formula & space group & case & theory & DFT (RPBE) adsorption energy for C* [eV] \\
\hline
Ti3Os & Immm & (103) surface & ML-RPBE & 0.27 \\